Q: What does ML-r2SCAN+rVV10 with HSE06 band edges give for cubic ZrO2(111) covered by orthorhombic Si2N2O(110)?
A: The band offset VBM(Si2N2O) − VBM(ZrO2) is 1.2 eV.

Task: estimate the ML-r²SCAN result for a pair of Zn_N and N_Zn antisite defects in rhombohedral Zn3BN3 (space group R32, no. 155) (charge: 0).
Answer: defect formation energy E_form of a closely spaced antisite pair 5.0 eV

Q: What does ML-r²SCAN give for a monoclinic Au8InSi2(40-1) slab (space group C2/m, no. 12)?
A: The ΔE_OH* (r2SCAN) is -0.7 eV.

Q: What does ML-r2SCAN and HSE06 give for monoclinic Ac2Cu(SeO3)4 (space group P2_1/c, no. 14)?
A: The ε∞ is 3.2.

Task: estimate the ML-r2SCAN+rVV10 result for a-Al0.68W0.23Sr0.09O1.643N0.105 (remark: a learned potential made the glass).
Answer: mass density 4.5 g/cc

Task: estimate the ML-r²SCAN result for Ag5VS4F2 (space group Amm2).
Answer: ΔEf -0.7 eV per atom

Task: estimate the ML-r²SCAN result for orthorhombic Ca6In2Sn (space group Immm, no. 71).
Answer: plasma frequency ωp 2.0 eV

Task: estimate the ML-r2SCAN on a learned potential's paths result for Ca vacancy migration in rhombohedral calcium cyanamide (space group R-3m, no. 166) (ion charge: 3, path: the easiest).
Answer: activation energy for migration 1.3 eV

Task: estimate the ML-r²SCAN result for VRh4Pt4 (space group I4/mmm).
Answer: mean linear CTE at 300 K 9 ×10⁻⁶ K⁻¹

Q: What does an ML model of a dielectric-dependent hybrid with spin–orbit coupling give for the Ag0.5Na0.5NbO3–La0.5Y0.5Al0.75Ga0.25O3 heterointerface, (001) orientation, at the in-plane lattice constant of NaTa0.5Sb0.5O3 (remark: this method failed a lab check)?
A: The band offset VBM(Na0.5Ag0.5NbO3) − VBM(La0.5Y0.5Al0.75Ga0.25O3) is 1.1 eV.

Q: What does ML-r2SCAN with HSE06 band edges give for Po on F's site in Ba2Y(CO3)2F3 (space group Pbcn) (in the growth that favours it most) (remark: further charges may be stable)?
A: The defect formation energy E^f for a mid-gap Fermi level is 3.1 eV.

Q: What does ML-r2SCAN+D4 give for tetragonal Rb2GeBr4 (space group I4/mmm, no. 139)?
A: The estimated bandgap is 1.2 eV.

Q: What does ML-r2SCAN+rVV10 with HSE06 band edges give for Pmn21 AgCd2GaS4(010) on P-3m1 Pr2O3(0001) (remark: 4f levels left out)?
A: The band offset VBM(AgCd2GaS4) − VBM(Pr2O3) is 0.9 eV.

Task: estimate the ML-r²SCAN result for monoclinic SnLa2 (space group C2/m, no. 12).
Answer: bulk modulus K 43 GPa

Q: What does ML-r2SCAN+rVV10 give for amorphous Si82Hf18 oxide (remark: a learned potential made the glass)?
A: The mass density is 3.3 g/cc.

Q: What does ML-DD-RSH-CAM give for Nb on W's site in WSeO4 (space group Cc) (remark: further charges may be stable)?
A: The (+/0) level relative to the valence band maximum is 1.1 eV.